Machine-learning estimates, not calculations

| Crystal | Theory | Remark | Work of separation W$_{sep}$ [J/m^2] |
|---|---|---|---|
| Ca(111)/TaN-terminated tungsten carbide-type TaN(10−11) stack | ML-predicted r2SCAN+rVV10 | this method has passed no lab check, and failed one on pairs that react | 2.67 |
| trigonal Ta$_2$C(01-11)/tetragonal Ga$_2$AsP(001) [zincblende (100)] | ML-predicted r2SCAN+rVV10 | this method failed a lab check: work of separation | 2.23 |
| Al(111)/Ta$_2$O$_5$(111) stack | ML-predicted r2SCAN+rVV10 | this method failed a lab check: a work of adhesion's change between two substrates | 1.03 |
| monoclinic Ni$_5$Ge$_3$(100)/orthorhombic Pb$_3$O$_4$(110) | ML-predicted r2SCAN+rVV10 | this method failed a lab check: work of separation | 1.16 |
| AuCu3-type TmIn$_3$(110)/rhombohedral InF$_3$(01-12) | ML-predicted r2SCAN+rVV10 | this method failed a lab check: work of separation | 2.08 |
| I4/m Ta4N5(100) on P63/mmc Co(10-10) | ML-predicted r2SCAN+rVV10 | - | 2.78 |
| tetragonal Mo$_3$B$_2$(110)/CsCl-type ThTe(110) | ML-predicted r2SCAN+rVV10 | - | 3.23 |
| CsCl-type HoHg(110)/L12 HfIr$_3$(100) | ML-predicted r2SCAN+rVV10 | - | 4 |
| hexagonal WN(10-10)/cubic NaCl(100) | ML-predicted r2SCAN+rVV10 | this method failed a lab check: work of separation | 0.24 |
| Fm-3m HfC(100) on Fm-3m La(111) | ML-predicted r2SCAN+rVV10 | - | 2.25 |
| TaN(10-11) (P-62m)/cubic YMg(110) | ML-predicted r2SCAN+rVV10 | - | 3.07 |
| hexagonal V$_2$AlC(0001)/monoclinic SrBi$_2$O$_4$(100) | ML-predicted r2SCAN+rVV10 | this method failed a lab check: work of separation | 1.78 |